These calculated values have been blurred a little, so none is exact

crystal  space group  system  method  remark  result
hafnium oxide (HfO2)  Pca21, no. 29  Co_i diffusion, polar orthorhombic, neutral charge state, unpaired electrons: 1  approximate r2SCAN  -  migration barrier along [0 0 1] 1.94 eV
titanium (Ti)  P63/mmc, no. 194  vacancy-assisted diffusion of substitutional Ru on Ti sites, hcp  approximate r2SCAN  -  ΔEm for 3D migration 0.21 eV
sapphire (alumina)  -  (Ga_Al–O_i) defect complex  approximate HSE06  -  complex binding energy (neutral defects, positive means attraction) 0.41 eV
HZO (HfZrO4)  Pc, no. 7  (Ga_Hf–V_O) defect complex, ordered alloy  approximate HSE06  -  complex binding energy ((Ga_Hf–V_O)^1- formed from Ga_Hf^1- + V_O^0, positive means attraction) 1.36 eV
2H-tungsten diselenide  -  (V_Se–H_i) defect complex  approximate HSE06  -  complex binding energy (neutral defects, positive means attraction) 2.26 eV
monoclinic zirconia  -  (Ta_Zr–V_Zr) defect complex  approximate HSE06  the host may rearrange around Ta_Zr–v_Zr(0)  (0/3-) charge transition level above the VBM 2.09 eV
gallium phosphide (GaP)  -  (Cd_Ga–Zn_Ga) defect complex  approximate HSE06  -  complex binding energy (Fermi level at the valence band maximum, positive means attraction) 0.17 eV
silicon (Si)  -  (Ga_Si–C_i) defect complex  approximate HSE06  -  complex binding energy (Fermi level in the middle of the gap, positive means attraction) 0.64 eV